| Compound | Method | Remark | Energy of formation [eV atom⁻¹] |
|---|---|---|---|
| amorphous Bi62Zr38 oxide | ML-r²SCAN+rVV10 | a learned potential made the glass | -2.29 |